compound  symmetry  functional  remark  result
Cu2BeSnSe4 (001)  #121  ML-r2SCAN  -  workfunction 4.6 eV
Re3La on amorphous Al2O3  -  ML-r2SCAN  a learned potential made the glass; this method failed a lab check  gate electrode EWF 3.4 eV
film of strontium cyanamide (01-12) on rhombohedral gallium oxide (01-12)  -  ML-r2SCAN+rVV10 with HSE06 band edges  -  hole barrier from SrCN2 into Ga2O3 1.2 eV
Bi8CoCr7O32  #1  ML-r2SCAN  -  bulk modulus K 67 GPa
CuBSeF9  #2  ML-r2SCAN  -  me* 20 m0
ordered ZnTe0.5Se0.5  #122  ML-r2SCAN  -  r2SCAN high-frequency relative permittivity 7.2
In28Ga3PO48 (-111)  #2  ML-r2SCAN  -  surface energy σ 0.9 J/m2
β-Al1.5Ga0.5O3/β-Al1.5In0.5O3 on β-Al1.5Ga0.5O3(001)  -  an ML model of a dielectric-dependent hybrid+SOC  this method failed a lab check  hole barrier from β-Al1.5Ga0.5O3 into β-Al1.5In0.5O3 -0.2 eV
SiAsS3 (40-1)  #12  ML-r2SCAN+rVV10  -  surface energy σ 0.1 J/m2
Mn3Bi  #194  ML-r2SCAN  -  unscreened plasma frequency 3.2 eV
bilayer Mg2Ga2Te5  -  ML-r2SCAN+rVV10  this method failed a lab check  reversible work of separation per unit interface area 0.24 J/m2
CaRh6Bi4 (0001)  #187  ML-r2SCAN+rVV10  -  workfunction 3.7 eV
amorphous Ge–As–Sb–Se (10 at.% Ge, 13 at.% As, 9 at.% Sb and 68 at.% Se)  -  an ML model of a learned potential  -  mass per unit volume 4.4 g/cm³
amorphous Hf46Si25Al15Ti14 oxide  -  ML-r2SCAN  a learned potential made the glass  dielectric constant κ (static) 13
amorphous niobium aluminum oxide (Al/(Nb+Al) = 0.46)  -  ML-r2SCAN+rVV10  a learned potential made the glass  Young modulus 97 GPa
ZrMo2C3  #139  ML-r2SCAN  -  heat of formation -0.3 eV per atom